Wherever a method is named below, the value is a machine-learned estimate of what it would give, not a calculation or measurement. Some random noise has been added.

For the complex formed by zinc at the calcium position and zinc at an interstitial site (Zn_{Ca}–Zn_{i}) in CaF2 (Fm-3m, no. 225), the association energy (isolated defects minus complex) for neutral defects expected from estimated DFT-HSE06 is about 2.0 eV.
In estimated DFT-HSE06, the binding energy of the complex for neutral pair from neutral constituents (positive if bound) associated with a pair made of molybdenum in an interstitial position and tungsten in an interstitial position (Moᵢ–Wᵢ) in hafnon (hafnium(IV) silicate) is 1.91 eV.
For the Li-Pd pair (Li_i–Pd_Sr) in tetragonal strontium titanium trioxide, the binding energy (positive if they attract) (between neutral defects) at the estimated DFT-HSE06 level of theory is about 2.61 eV.
Modelling the 1NN complex of substitutional B on the W site with an adsorbed B atom in monolayer WSe₂ with estimated DFT-HSE06, one finds that the defect-pair binding energy (all species neutral, positive for attraction) is 4.2 eV.
Checked the estimated DFT-HSE06 binding energy (positive if they attract) (between neutral defects) for a pair made of Zn-site Pt and a vacant Zn site in zinc oxide (ZnO) and got 2.6 eV.
Checked the estimated DFT-HSE06 E_b for neutral pair from neutral constituents (> 0 is attractive) for a complex of substitutional Se on the N site and a B vacancy in BN (F-43m) and got about 8.7 eV.
Evaluating the binding energy (positive if they attract) (between neutral defects) for Ti on Be's site next to interstitial Pt in wurtzite BeO (P63mc) with estimated DFT-HSE06 gives 2.7 eV.
The E_bind (isolated defects minus complex) for neutral pair from neutral constituents that estimated DFT-HSE06 assigns to the Ca_C–F_C complex in cubic diamond (C) is about 7.7 eV.
